Rough figures, taken from calculations and perturbed at random

monoclinic HfO2 in P21/c, Ti replacing a Hf atom paired with a H atom at an interstitial site | approximate HSE06 | transition level above valence band (0/-2): 4.23 eV
3C-SiC, phosphorus replacing a silicon atom beside boron in place of one carbon atom | approximate HSE06 | energy of the +1/0 transition above the valence band top: 0.3 eV